Crystal & Symmetry & Method & me* along c [m_e] \\
\hline
BeTa2O6 & P42/mnm & ML-r2SCAN+U & 0.80 \\
CsH2 & No. 124 & ML-r2SCAN+rVV10 & 0.60 \\
RbNa2AgO2 & No. 58 & ML-r2SCAN meta-GGA & 0.80 \\
Rb3Sr3ClO8 & R-3m & ML-r2SCAN meta-GGA & 0.62 \\
Mg2Ga2O5 & No. 57 & ML-r2SCAN meta-GGA & 0.33 \\
BaLa2TlCrO7 & No. 74 & ML-r2SCAN meta-GGA & 0.69 \\
In4GeSb2Te & No. 121 & ML-r2SCAN+rVV10 & 0.049 \\
Cd2MnZrSe5 & No. 36 & ML-r2SCAN+rVV10 & 2.14 \\
LiRhO2 & P-3m1 & ML-r2SCAN meta-GGA & 1.92 \\
Fr2RaP4O12 & I-4 & ML-r2SCAN meta-GGA & 0.48 \\
Sm2Ti2B2Se2O15 & No. 2 & ML-r2SCAN+U & 7.3 \\
Sm4Ge3Te12 & No. 114 & ML-r2SCAN meta-GGA & 0.51 \\